Estimated by a model fitted to DFT

* film of CuGaTe2 (110) on KYS2 (10-14): ML-r2SCAN+rVV10 work of separation 0.46 J/m²
* film of YSe (100) on Gd2BiO2 (001): ML-r2SCAN+rVV10 work of separation 1.89 J/m²
* P-3m1 Ho2O2Se(0001) on Cmcm BaPdS2(010): ML-r2SCAN+rVV10 work of separation 0.48 J/m²
* film of Cu (111) on SrS (100): ML-r2SCAN+rVV10 (remark: this method failed a lab check: work of separation) work of separation 0.87 J/m²
* film of TaMoN (001) on Bi (0001): ML-r2SCAN+rVV10 work of separation 0.85 J/m²
* film of FePt (100) on CuAu3 (110): ML-r2SCAN+rVV10 work of separation 3.38 J/m²
* film of CoSi (111) on ZrS2 (0001): ML-r2SCAN+rVV10 (remark: this method failed a lab check: work of separation) work of separation 1.81 J/m²
* I4/mmm Ba2ZrS4(001) on R-3m NaYS2(10-14): ML-r2SCAN+rVV10 work of separation 0.57 J/m²
* I-42m V3S(110) on F-43m AlP(110): ML-r2SCAN+rVV10 (remark: this method failed a lab check: work of separation) work of separation 1.7 J/m²
* film of SrMoO4 (101) on AlInN2 (010) [wurtzite (10-10)]: ML-r2SCAN+rVV10 work of separation 0.88 J/m²
* film of KErTe2 (0001) on TlErS2 (0001): ML-r2SCAN+rVV10 work of separation 0.47 J/m²
* film of Si2N2O (110) on cubic ZrO2 (110): ML-r2SCAN+rVV10 work of separation 2.33 J/m²
* film of hexagonal C (0001) on Hf2Si (101): ML-r2SCAN+rVV10 work of separation 0.96 J/m²
* film of Ti2N (111) on SrAg5 (10-10): ML-r2SCAN+rVV10 work of separation 2.3 J/m²
* CuPd (110) bonded to NbSi2 (0001) (C40 type): ML-r2SCAN+rVV10 (remark: this method has passed no lab check, and failed one on pairs that react) work of separation 3.98 J/m²
* film of LaRu2 (110) on ZnSnF6 (01-12): ML-r2SCAN+rVV10 (remark: this method failed a lab check: work of separation) work of separation 2.29 J/m²